Estimates for ideal, clean interfaces

compound, functional, remark, ideal work of separation [J/m2]
L21 Co2FeAl (111) with a TiSi2 (021) (Cmcm) overlayer, surrogate r2SCAN+rVV10, -, 4.61
P63mc MoN(10-10) on Pm-3m ZrRh3(100), surrogate r2SCAN+rVV10, -, 4.46
Pm-3m Pd3Sn(100) on Cmcm YGe3(010), surrogate r2SCAN+rVV10, -, 4.04
orthorhombic Sr3As4 (010) with a tetragonal BaTe2 (100) overlayer, surrogate r2SCAN+rVV10, -, 0.75
Fm-3m HfB12(111) on P63mc BeO(10-10), surrogate r2SCAN+rVV10, this method failed a lab check: work of separation, 1.94
cubic PbS (111) with a cubic CuI (110) overlayer, surrogate r2SCAN+rVV10, -, 0.22
K (110) in contact with Zr-terminated CaZrO3 (010), surrogate r2SCAN+rVV10, this method failed a lab check: a work of adhesion's change between two substrates, 0.62
hexagonal Pd2Si (11-21) with an orthorhombic BaAg2 (011) overlayer, surrogate r2SCAN+rVV10, -, 1.83